A fitted model's guesses for known or invented materials (not calculations):

Nb₁₂Au₃Br₂₈Cl in P4̄m2 / ML-hybrid DFT (HSE06) / predicted electronic band gap: 1.13 eV
Cd₉In₁₄GeS₃₂ in R3m / ML-hybrid DFT (HSE06) / predicted electronic band gap: 1.32 eV
Ti2Fe4SnSi in P4/mmm / ML-hybrid DFT (HSE06) / predicted electronic band gap: 1.33 eV
Nb₂Te₄O₁₃ in C2 / ML-hybrid DFT (HSE06) / predicted electronic band gap: 3.99 eV
Bi(HCO₂)₃ in R3m / ML-hybrid DFT (HSE06) / predicted electronic band gap: 4.84 eV
In₅AlI₈ in F4̄3m / ML-hybrid DFT (HSE06) / predicted electronic band gap: 2.66 eV
NiAu2As2 in P-1 / ML-hybrid DFT (HSE06) / predicted electronic band gap: 0.00 eV
Ca2BeSbAs in Cmc21 / ML-hybrid DFT (HSE06) / predicted electronic band gap: 0.81 eV
BaZnAl2S5 in P21 / ML-hybrid DFT (HSE06) / predicted electronic band gap: 4.08 eV
Ca3Sc4B2O12 in P63/mcm / ML-hybrid DFT (HSE06) / predicted electronic band gap: 4.82 eV
Sr₃Ru₂Sb₄ in C2/m / ML-hybrid DFT (HSE06) / predicted electronic band gap: 0.00 eV
Li₂Y₄Ag₂Te₇S in R3̄ / ML-G0W0 with spin-orbit coupling / predicted electronic band gap: 1.89 eV
Ag₃Al(VO₄)₂ in C2/m / ML-hybrid DFT (HSE06) / predicted electronic band gap: 3.32 eV
Ba3LaBiI2O5 in I4/mmm / ML-HSE06+D3 / predicted electronic band gap: 2.96 eV
Sn₅PO₈F₅ in P1 / an ML model of an optimally tuned hybrid with spin-orbit coupling / predicted electronic band gap: 5.08 eV
LaIn₃TeS₃ in P6̄m2 / an ML model of an optimally tuned hybrid / predicted electronic band gap: 1.61 eV